Approximate values from a learned model for materials that may not exist (not first-principles results):

We ran ML-r2SCAN on the Ho/Ga2AsP (001) interface and found that its specific interface energy γi is -3.61 J m-2. We ran ML-r2SCAN+rVV10 on amorphous Sn43Zn28La18Zr11 oxide (remark: a learned potential made the glass) and found that its formation energy E_f is -2.32 eV per atom.